These calculated values have been blurred a little, so none is exact.

For the metastable trap depth Ec − Et (3+/2+) for the vacancy-W pair (V(In)–W(In)) in bixbyite indium oxide (Ia-3, no. 206) (remark: the host may rearrange around W_In–v_In(+3)), the approximate HSE06 hybrid DFT value is about 1.0 eV.
The value we adopt for the approximate r2SCAN+rVV10 work of adhesion W_adh for rigid separation of the Ta(110)/monolayer HfS₂ contact (remark: the sheet didn't stay whole) is 3.0 J m⁻².
The table lists the approximate HSE06 with spin–orbit coupling change in n-type Schottky barrier height for In for Si in plane 1 (site 3, with 4 Ti and 3 Si as neighbours) at a contact of amorphous Ti0.50Si0.50 on Si, sample 3 as 0.05 eV.
Within approximate r2SCAN meta-GGA, the ΔE_seg per defect for the Ir Σ19(116) GB (model 2, V_Ir at the tight site) comes to about -0.9 eV.
We report the approximate HSE06 with spin–orbit coupling change in n-type Schottky barrier height for the Sb-for-Ge substitution at plane 5, site 3 (2 Ge + 2 Si coordination) in a-Ti₀.₅₀(Si,Ge)0.50-on-Si₀.₅Ge₀.₅ contact sample 22 as about -1.00 eV.
The short answer is that the approximate r2SCAN meta-GGA transfer energy from bulk Si to bulk Si₀.₅Ge₀.₅ for a substitutional In impurity (Ge or Si site) at the Si₀.₅Ge₀.₅-on-Si(111) interface (at a coverage of 1.95 × 10¹⁴ atoms cm⁻²) (remark: the alloy is an ordered stand-in) is about -0.3 eV.
Q: What is the approximate HSE06 hybrid DFT trap level Et − Ev (2-/3-) for the Ti-Si pair (Ti(Hf)–Si(Hf)) in m-hafnium oxide (remark: some electrons of Si_Hf–Ti_Hf(-3) may be the host's own)? A: 5.2 eV.
For the segregation energy relative to the bulk for a-Ni₀.₅₀Si₀.₅₀/Si (contact sample 3, dopant: Sb_Si, plane 2, site 1, NN: 4 Si), the approximate HSE06 with spin–orbit coupling value is -0.9 eV.
For the vacancy-La pair (V(O)–La(Zr)) in ordered Hf₀.₅Zr₀.₅O₂ (Pc, no. 7, alloy in an ordered configuration), approximate HSE06 hybrid DFT gives the trap depth Ec − Et (2+/+) as about 5.55 eV.
